compound & method & remark & n-type Schottky barrier [eV] \\
\hline
Pm-3m SrMg(100) on Pna21 CdP2(100) & ML-r²SCAN+rVV10 with HSE06 band edges & this method failed a lab check & 0.75 \\
rhombohedral ScBO$_{3}$ (10$\bar{1}$4) with a CsCl-type NdCd (110) overlayer, lattice match 2 & ML-r²SCAN+rVV10 with HSE06 band edges & this method failed a lab check; 4f levels left out & 1.24 \\
trigonal Mg$_{3}$Nb$_{6}$O$_{11}$ (10$\bar{1}$0) with an orthorhombic Cu$_{2}$SnTe$_{3}$ (101) overlayer, lattice match 2 & ML-r²SCAN+rVV10 with HSE06 band edges & this method failed a lab check & 0.61 \\
fluorite-type HgF$_{2}$ (100) with a cementite-type Cr$_{3}$C (001) overlayer & ML-r²SCAN+rVV10 with HSE06 band edges & this method failed a lab check & -0.11 \\
monoclinic NdSe$_{2}$ (100) with a cubic NiAl (110) overlayer & ML-r²SCAN+rVV10 with HSE06 band edges & this method failed a lab check; 4f levels left out & -0.21 \\
cubic Li$_{2}$Te (111) with a pyrite-type PdAs$_{2}$ (111) overlayer & ML-r²SCAN+rVV10 with HSE06 band edges & this method failed a lab check & 1.50 \\
rhombohedral MoS$_{2}$ (0001) with a cubic TiN (100) overlayer & ML-r²SCAN+rVV10 with HSE06 band edges & this method failed a lab check & 0.29 \\
cubic SiGe (110) with a pyrite-type PdSb$_{2}$ (100) overlayer & ML-r²SCAN+rVV10 with HSE06 band edges & this method failed a lab check & 0.90 \\
cubic Si (100) with a tetragonal W$_{5}$Si$_{3}$ (110) overlayer & ML-r²SCAN+rVV10 with HSE06 band edges & this method failed a lab check & 0.56 \\
Sc$_{2}$O$_{2}$Se (0001) [P6$_{3}$/mmc] with a cubic ScPt$_{3}$ (100) overlayer & ML-r²SCAN+rVV10 with HSE06 band edges & this method failed a lab check & 1.20 \\
c-BN (110) with a hexagonal Ti$_{2}$AlC (0001) overlayer & ML-r²SCAN+rVV10 with HSE06 band edges & this method failed a lab check & 3.08 \\
cubic AlP (110) with a cubic Co$_{2}$MnSi (110) overlayer & ML-r²SCAN+rVV10 with HSE06 band edges & this method failed a lab check & 0.42 \\